# Values estimated by a neural network for materials that may not exist (not first-principles results)

ZnAl₂P₂S (10-12) [P3m1, no. 156] by ML-DFT-r2SCAN -> ionization potential (IP) 5.89 eV
calcium orthoplumbate (311) [Fd-3m, no. 227] by ML-DFT-r2SCAN -> ionization potential (IP) 4.74 eV